Estimates for ideal, clean interfaces

Formula; Method; Work per unit area to separate the interface into two free surfaces [J m⁻²]
film of cubic cobalt disilicide (111) on cubic YPd3(111); ML-r2SCAN+rVV10; 3.1